These calculated values have been blurred a little, so none is exact

## zinc selenide (ZnSe), migration of the Na interstitial, singly positive
approximate HSE06 results
migration barrier (in all three dimensions): 1.09 eV

## rutile tin dioxide, migration of the Ta interstitial, triply positive
approximate HSE06 results
remark: At the lowest form or the saddle a carrier is only weakly bound, and spreads over much of the supercell
migration barrier (within the (0 0 1) plane): 2.1 eV

## zinc telluride (ZnTe), migration of the As interstitial, singly positive
approximate r2SCAN results
migration barrier (in all three dimensions): 0.9 eV

## InGaZnO4 [P2/m], Ta migration by the interstitial mechanism, ordered crystalline, charge +5
approximate HSE06 results
remark: The r2SCAN search in the smaller supercell gave a path whose top lies 0.4 eV above this path's highest saddle in that same cell; In r2SCAN a form with the displaced host atom further from the guest, or the host further rearranged, lies up to 1.2 eV below the lowest compact form
migration barrier (along [0 1 0]): 1.65 eV